The numbers that follow are not calculations or measurements: all are machine-learned estimates of what the specified method would give. Some random noise has been added.

As for the tungsten–manganese complex (W(i)–Mn(Si)) in zinc-blende Si0.5Ge0.5 (an ordered alloy), the binding energy (positive if they attract) (between neutral defects) with estimated HSE06 comes out at 2.80 eV.
System: an interstitial Sc atom in the interfacial region of HfIr₃/Si(001) (remark: an idealized interface); functional: estimated r2SCAN; best-site segregation energy (interface minus semiconductor interior): -3.5 eV.
In this work, the total cluster binding energy for a cluster of one N and one Bi substituted next to a vacancy in diamond cubic Si (Fd-3m) (remark: all defects neutral) at the estimated HSE06 level is 4.6 eV.
The entry for an interface between La₅Si₃ and Ge(001) containing the Mo interstitial (remark: an idealized interface) records the estimated r2SCAN best-site segregation energy (interface minus semiconductor interior) as about -2.9 eV.
For Mo(110) bonded to rock salt-structured NbC(001) with 3.0e14 atoms/cm² of Al in between (remark: not checked against measurements), estimated r2SCAN gives the interfacial work of separation (both surfaces relaxed, impurity retained by the one that binds it more strongly) as 1.94 J m⁻².
Our estimated r2SCAN estimate of the segregation energy (best interface site versus semiconductor bulk, negative values favour pile-up) for a single Li interstitial at the interface of ScAs (rock salt) on Ge(111) (remark: an idealized interface) is 0.10 eV.
Density functional theory with estimated r2SCAN puts the segregation energy (final minus initial energy as the dopant leaves the semiconductor interior for the best interface site) for an interstitial Ti atom located at the Si(110)/NiAl boundary (remark: an idealized interface) at about -1.55 eV.
Method: estimated HSE06; property: association energy (neutral pair from neutral constituents, energy cost of separating the pair); structure: a nearest-neighbor C_i–Sc_i pair in zinc-blende gallium monoarsenide (#216); value: 2.38 eV.
